Estimated by a model fitted to DFT

bulk 2H-WSe2, carbon on the selenium site paired with an extra, interstitial sodium atom; estimated HSE06 (remark: shallow levels aren't counted); ε(+1/0) measured down from the conduction band edge: 1.36 eV
monoclinic HfO2, F replacing an O atom next to interstitial Cr; surrogate HSE06 (remark: shallow levels aren't counted); -1/-3 thermodynamic level below the CBM: 0.04 eV